Machine-learning estimates, not calculations

MoO2 (010) (P2_1/c) with a ZrW2 (111) (Fd-3m) overlayer by surrogate r²SCAN+rVV10 -> work of separation W_sep 4.8 J/m^2
I41/amd YSi2(001) on Fm-3m CdF2(110) by surrogate r²SCAN+rVV10 (remark: this method failed a lab check: work of separation) -> work of separation W_sep 1 J/m^2
FeAs2 (001) (Pnnm) with a PdCu3 (111) (Pm-3m) overlayer by surrogate r²SCAN+rVV10 (remark: this method failed a lab check: work of separation) -> work of separation W_sep 2.5 J/m^2
ZrO2 (100) (Pca2_1) with a BaSnF6 (10-10) (R-3) overlayer by surrogate r²SCAN+rVV10 -> work of separation W_sep 1.2 J/m^2
Ge2ON2 (110) (Cmc2_1) with a HfO2 (110) (Fm-3m) overlayer by surrogate r²SCAN+rVV10 -> work of separation W_sep 2.3 J/m^2
Ga2O3 (0001) (R-3c) with a BaBr2 (001) (Pnma) overlayer by surrogate r²SCAN+rVV10 -> work of separation W_sep 1 J/m^2
I4/mmm Pt2Si(100) on Im-3m W(100) by surrogate r²SCAN+rVV10 -> work of separation W_sep 4.4 J/m^2
Ti5Si3 (10-10) (P6_3/mcm) with an YNi2 (110) (Fd-3m) overlayer by surrogate r²SCAN+rVV10 -> work of separation W_sep 4.1 J/m^2
NbN (10-11) (P-6m2) with a Cu (110) (Fm-3m) overlayer by surrogate r²SCAN+rVV10 -> work of separation W_sep 3.1 J/m^2
Fm-3m Al(111) on Pm-3m Na3OCl(110) by surrogate r²SCAN+rVV10 (remark: this method failed a lab check: work of separation) -> work of separation W_sep 0.7 J/m^2
ZnGa2Se4 (001) (I-4) with a Rh (110) (Fm-3m) overlayer by surrogate r²SCAN+rVV10 (remark: this method failed a lab check: work of separation) -> work of separation W_sep 3 J/m^2
Pm-3m TbHg(110) on I4/mcm Ta2B(101) by surrogate r²SCAN+rVV10 -> work of separation W_sep 3.1 J/m^2
As2Te3 (100) (C2/m) with a ZrTe2 (0001) (P-3m1) overlayer by surrogate r²SCAN+rVV10 (remark: this method failed a lab check: work of separation) -> work of separation W_sep 0.2 J/m^2
SmRh (110) (Pm-3m) with a NiGe (101) (Pnma) overlayer by surrogate r²SCAN+rVV10 -> work of separation W_sep 2.8 J/m^2
LaAlO3 (10-11) (R-3c) with a W (111) (Im-3m) overlayer by surrogate r²SCAN+rVV10 (remark: this method failed a lab check: work of separation) -> work of separation W_sep 1.5 J/m^2
Sr (10-11) (P6_3/mmc) with a TiSi2 (001) (Cmcm) overlayer by surrogate r²SCAN+rVV10 -> work of separation W_sep 1.5 J/m^2
TiC (100) (Fm-3m) with an YAg (110) (Pm-3m) overlayer by surrogate r²SCAN+rVV10 -> work of separation W_sep 2.4 J/m^2
Ga2AsP (100) (P-4m2) [zincblende (110)] with a CaZrO3 (010) (Pnma) overlayer by surrogate r²SCAN+rVV10 -> work of separation W_sep 1.1 J/m^2
CuZn (110)/NbN (110) (rock salt type) by surrogate r²SCAN+rVV10 (remark: this method has passed no lab check, and failed one on pairs that react) -> work of separation W_sep 2.7 J/m^2
Ni3P (110) (I-4) with a Nb3S4 (11-20) (P6_3/m) overlayer by surrogate r²SCAN+rVV10 -> work of separation W_sep 1.2 J/m^2
KAgO (101) (I4/mmm) with a WS2 (0001) (P6_3/mmc) overlayer by surrogate r²SCAN+rVV10 -> work of separation W_sep 0.2 J/m^2
P-3m1 SrMg2Sb2(0001) on P-3m1 CaMg2Bi2(0001) by surrogate r²SCAN+rVV10 -> work of separation W_sep 1.3 J/m^2
PtGe (001) (Pnma) with a Nb (110) (Im-3m) overlayer by surrogate r²SCAN+rVV10 -> work of separation W_sep 3.6 J/m^2
NiSi2 (110) (Fm-3m) with a Bi (0001) (R-3m) overlayer by surrogate r²SCAN+rVV10 -> work of separation W_sep 0.7 J/m^2